At the ML-DFT-r2SCAN level, W₂HoTa₆ [C2/m] shows a hydrostatic bulk modulus of 179 GPa.
According to ML-DFT-r2SCAN, BaV6Cu7Te14 [Fd-3m] has a hydrostatic bulk modulus of 58 GPa.
According to ML-r²SCAN+rVV10, TaP4Ir5Pt3 [Pbca] has a hydrostatic bulk modulus of 259 GPa.
At the ML-r²SCAN+rVV10 level, AgBaP₂ [Cmcm] shows a hydrostatic bulk modulus of 62 GPa.
According to ML-DFT-r2SCAN, Nb₈N [P4₂/mnm] has a hydrostatic bulk modulus of 198 GPa.
At the ML-DFT-r2SCAN level, HfTiCu2Ge4 [P4mm] shows a hydrostatic bulk modulus of 129 GPa.
According to ML-DFT-r2SCAN, Al₃Ni₁₂Co [P4/mmm] has a hydrostatic bulk modulus of 207 GPa.
At the ML-DFT-r2SCAN level, Ag2Au8In [C2/m] shows a hydrostatic bulk modulus of 133 GPa.
According to ML-r²SCAN+rVV10, MgBr₂·6H₂O [C2/m] has a hydrostatic bulk modulus of 19 GPa.
At the ML-DFT-r2SCAN level, ZrBe4In [F-43m] shows a hydrostatic bulk modulus of 115 GPa.
According to ML-DFT-r2SCAN, RhMnZr₂ [P4/mmm] has a hydrostatic bulk modulus of 116 GPa.
According to ML-DFT-r2SCAN, SnHf₂N [P6₃/mmc] has a hydrostatic bulk modulus of 161 GPa.